Estimates, from a fitted model

For each compound: ML-estimated static dielectric constant; ML-estimated formation energy [eV/atom]; ML-estimated volume per atom [Å³ per atom]
AgClN = 7.5, -0.17, 19.9
LaTbO3 = 28, -3.8, 15.4
Gd4Ti3O12 (P-1) = 37, -3.6, 12.0
Li2PdO3 = 12, -1.4, 9.0
TcF4 (technetium(IV) fluoride) = 6.0, -2.3, 13.1
LiMgH2PO5 (Pmn21) = 6.0, -2.3, 9.5
LiZnAsO4 = 6.6, -1.9, 12.6
BeAlIrO4(OH) = 9, -2.1, 8.9
EuSBr = 10, -2.1, 27
Cs2PtW3O12 = 16, -2.0, 15.5
BeAlGeO4(OH) = 7.1, -2.5, 9.1
AlBrO = 6.4, -2.5, 18.4
Ca0.4Ba1.6ErNbCe0.018O6.036 = 39, -3.4, 14.6
B3FeO6 (C2) = 9, -2.4, 8.7
Ga0.68In0.32As = 14, -0.37, 24
PbTi0.76Hf0.24O3 = 160, -2.6, 13.2
Tl0.4Cs0.6I = 9, -1.3, 47
ErTiNbO6 = 26, -3.4, 11.9
Nd(LiO)3 = 17, -2.7, 10.8
La1.6Y0.4O3 = 18, -3.8, 17.3
Cs2InCl5 = 6.6, -1.9, 33
LiMg0.91Zn0.09PO4 = 7.2, -2.9, 10.0
Rb3P (trirubidium phosphide) (P63/mmc) = 11, -0.34, 41
Sc2NiS4 (Fd-3m) = 15, -1.7, 19.1
Pr2MnCoO6 = 18, -2.8, 11.6
FeCuMoPbO5 = 17, -1.5, 13.7
Ba0.3Sr0.7TiO3 = 589, -3.5, 12.2
MgMoIrO6 (P21212) = 14, -1.8, 11.5
Tl3GaF6 = 20, -2.2, 18.2
Gd2CaO4 = 22, -3.6, 14.4
Sr2Co0.75Ni0.25Si2O7 = 8, -3.0, 13.9